According to ML-r2SCAN, Sr2PbTi4SnO12 in P2/m has a mean electron effective mass of 1.33 m_e.
At the ML model of a learned potential level, amorphous As83Sr17 oxynitride with 16% N shows a density of 4.04 g/cm³.
According to ML-r2SCAN, a film of largely disordered OsPb on ZrO2 (remark: a learned potential made the glass) has a unrelaxed work of separation of 0.46 J/m².
At the ML-r2SCAN+rVV10 with HSE06 band edges level, 1L GaTe on a Ni(111) electrode (remark: this method failed a lab check) shows an electron barrier of 0.70 eV.
According to ML-r2SCAN, a film of crystalline CuNb on Al2O3 (remark: a learned potential made the glass) has a unrelaxed work of separation of 2.62 J/m².
According to an ML model of a dielectric-dependent hybrid+SOC, Sr0.5Pb0.5Zr0.75Hf0.25O3/PbTiO3 on SrTiO3(001) (remark: this method failed a lab check) has a hole barrier from the first layer into the second of -0.13 eV.
According to ML-HSE06+D3, C14H12N2O4 in P-1 has a predicted band gap of 3.43 eV.
According to ML-r2SCAN+rVV10, LiCaYS3(001) in C2/m has an ionization energy of 5.02 eV.
According to ML-r2SCAN, ordered Mg0.5Hg0.125Cd0.375 in I4/mmm has a plasma frequency of 7.87 eV.
At the ML-r2SCAN+rVV10 with HSE06 band edges level, an orthorhombic Zr3AlN(001) contact on hexagonal GaN(11-20), fit 2 (remark: this method failed a lab check) shows an electron barrier of 0.73 eV.
At the ML-HSE06+SOC level, ZnCdSe (43.75% Zn)/Hg0.3125Zn0.6875S0.5Se0.5 on InP(001) (remark: this method failed a lab check) shows a hole barrier from the first layer into the second of -0.10 eV.
According to ML-r2SCAN+rVV10, NaTlMg2Se4 in P2/m has a formation energy of -1.09 eV/atom.
At the ML model of a dielectric-dependent hybrid+SOC level, β-AlGaO3/β-Al0.75In0.25GaO3 on β-Al0.75Ga1.25O3(−201) (remark: this method failed a lab check) shows an electron barrier from the first layer into the second of -0.37 eV.
According to ML-HSE06, Ba18MnSnTe17 in R-3m has a predicted band gap of 0.94 eV.
According to ML-r2SCAN+rVV10, Rb2MnTiTe4 in Fddd has a mean electron effective mass of 2.26 m_e.
According to an ML model of a learned potential, amorphous Si58Al32Ti10 oxide has a density of 2.40 g/cm³.
According to ML-r2SCAN, a dilute Al solute in Mo in Im-3m has a heat of solution from its element of -0.65 eV.
According to ML-r2SCAN+rVV10 with HSE06 band edges, the In(101)/rutile-type GeO2(100) interface has an electron barrier of -0.34 eV.
At the ML-r2SCAN+rVV10 with HSE06 band edges level, a fcc Pd(111) contact on orthorhombic Ba2ZnSb2(010) (remark: this method failed a lab check) shows an electron barrier of 0.22 eV.
According to ML-r2SCAN+rVV10 with HSE06 band edges, monolayer BiOI on ZrC(100) (remark: this method failed a lab check) has an electron barrier of -0.48 eV.
At the ML-HSE06 level, BiTaN2 in P-3m1 shows a predicted band gap of 0.00 eV.
At the ML-r2SCAN+U level, Al5Cr5Ga2Cu3O30 in P4_2nm (at 300 K) shows an isotopically pure lattice thermal conductivity of 9.0 W/(m K).
At the ML-r2SCAN level, germanium-antimony-selenium glass (3 at.% Ge, 27 at.% Sb and 70 at.% Se) (remark: a learned potential made the glass) shows a static dielectric constant of 21.1.
According to ML-r2SCAN+U, NaZn16O32 in Pm has a shear modulus of 48.9 GPa.